Estimates, from a fitted model

# ML-estimated thermal conductivity [W m⁻¹ K⁻¹]; ML-estimated bulk modulus [GPa]; ML-estimated melting temperature [kelvins]
ZrBaI<sub>3</sub> | 0.66 21 1160
Sc0.31Yb1.69Si2O7 (C2/m) | 4.1 150 2138
Ba<sub>2</sub>C<sub>3</sub>FO<sub>9</sub>Tm | 1.2 70 1348
Mn<sub>0.9</sub>Hg<sub>0.1</sub>Se | 1.8 49 1378
Mn<sub>3</sub>Ge<sub>2</sub>S<sub>6</sub> | 2.4 45 1207
HoAuO<sub>3</sub> | 4.3 140 1737
Ca<sub>2</sub>NCl | 4.8 66 1780
Cu<sub>0.2</sub>Ag<sub>0.8</sub>I (No. 216) | 0.28 26 734